According to ML-r²SCAN+rVV10, amorphous tellurium phosphorus hafnium oxide (P/(Te+P+Hf) = 0.37, Hf/(Te+P+Hf) = 0.11) (remark: a learned potential made the glass) has a material density of 4.9 g/cc.
According to ML-r²SCAN+rVV10, amorphous Ta-As (26 at.% As, balance Ta) (remark: a learned potential made the glass) has a material density of 14.2 g/cc.
At the ML-r²SCAN+rVV10 level, amorphous Te63Si24Ti7Ba6 oxide (remark: a learned potential made the glass) shows a material density of 4.8 g/cc.
According to ML-r²SCAN+rVV10, amorphous YSrON (26.4 at.% Y, 19.9 at.% Sr, 41.8 at.% O and 11.8 at.% N) (remark: a learned potential made the glass) has a material density of 4.7 g/cc.
At the ML-r²SCAN+rVV10 level, amorphous Bi78W20Ta2 oxide (remark: a learned potential made the glass) shows a material density of 8.1 g/cc.
At the ML-r²SCAN+rVV10 level, amorphous Ga-As-Se (29 at.% As and 29 at.% Se, balance Ga) (remark: a learned potential made the glass) shows a material density of 5.0 g/cc.
At the ML-r²SCAN+rVV10 level, amorphous Mo43Nb42La15 oxide (remark: a learned potential made the glass) shows a material density of 4.8 g/cc.
At the ML-r2SCAN level, amorphous Co-Nb (19 at.% Nb, balance Co) (remark: a learned potential made the glass) shows a material density of 8.9 g/cc.